Estimated by a model fitted to DFT

Q: What does ML-r2SCAN+rVV10 give for Pt(001)/MoN-terminated δ-MoN-structured MoN(11−20) (remark: this method has passed no lab check, and failed one on pairs that react)?
A: The W_sep is 4.18 J/m².

Task: estimate the ML-r2SCAN+rVV10 result for tetragonal Pr2O2Te(101)/orthorhombic CaSO4(001).
Answer: W_sep 0.41 J/m²

Q: What does ML-r2SCAN+rVV10 give for full-Heusler Co2MnAl(111)/tetragonal Nb4O5(201)?
A: The W_sep is 2.99 J/m².

Q: What does ML-r2SCAN+rVV10 give for cubic FeRh(110)/cubic AlSb(111)A (remark: this method failed a lab check: work of separation)?
A: The W_sep is 2.03 J/m².

Task: estimate the ML-r2SCAN+rVV10 result for CrSi2-type NbGe2(10-10)/orthorhombic ScAlN2(110) [wurtzite (10-10)] (remark: this method failed a lab check: work of separation).
Answer: W_sep 2.55 J/m²

Task: estimate the ML-r2SCAN+rVV10 result for Pt(001) on TiAl-ended Ti3AlC(111) (antiperovskite structure) (remark: this method has passed no lab check, and failed one on pairs that react).
Answer: W_sep 6.03 J/m²

Task: estimate the ML-r2SCAN+rVV10 result for tetragonal KN3(112)/cubic BaO(100).
Answer: W_sep 0.28 J/m²

Task: estimate the ML-r2SCAN+rVV10 result for P63/mmc Hf(10-10) on C2/c Pd5B2(100).
Answer: W_sep 4.73 J/m²

Q: What does ML-r2SCAN+rVV10 give for cubic Ge(100)/cubic TiCoSb(110)?
A: The W_sep is 2.45 J/m².

Task: estimate the ML-r2SCAN+rVV10 result for body-centered cubic V(100)/cubic TaIr3(100).
Answer: W_sep 6.02 J/m²

Q: What does ML-r2SCAN+rVV10 give for R-3c LaCuO3(01-12) on Pm-3m Rb3AuO(100) (remark: this method failed a lab check: work of separation)?
A: The W_sep is 1.7 J/m².

Task: estimate the ML-r2SCAN+rVV10 result for trigonal MgBr2(0001)/rhombohedral InF3(0001).
Answer: W_sep 0.18 J/m²